Estimates, from a fitted model

Columns: ML-estimated effective electron mass [m₀]; ML-estimated static dielectric constant; ML-estimated characteristic Debye temperature [K]
Ca1.45Ga0.066In1.034Sn0.45O4 0.359 16.1 460
magnesium germanium phosphide (MgGeP2) 0.372 10.8 400
P0.04Ge0.96 0.091 17.0 350
In4Ag2Te3Se4 0.106 11.4 170
MgZn4In6Te14 0.154 11.6 180
Cd1.45In1.05Cr0.05Hf0.45O4 0.237 17.6 370
Bi3SiAsO9 0.62 33.6 310
Re0.92Zr0.08I3 2.93 7.3 100
Ga2Zr2SrO8 0.58 15.5 420
In5NiS8 0.396 14.6 270
InZn3AlSi2O10 0.401 9.3 510
Hg3Al2P4 0.251 20.7 240
ordered Mg0.5Zn0.5Te 0.165 8.7 210
ErTeI 0.76 10.2 150
CdNaP [P6_3/mmc, #194] 0.098 17.6 280
Cd2Si 0.155 22.8 270
Sr7P2N8 0.57 14.3 360
Zn0.1Hg0.9Te 0.0273 19.6 140
In5TlS8 0.494 22.2 220
HgBaTe2 0.208 18.4 150
FeTb2SrO5 [Pnma, #62] 4.06 18.6 390
Ge0.9AsSn0.1 0.284 19.6 260
Pb0.98Sn0.02Se 0.0489 269 170
Fe4CaBaS8 5.1 16.5 260